material=Sr₃Sn₁₃Co₄, property=ML-estimated longitudinal wave velocity, value=3.85 km/sec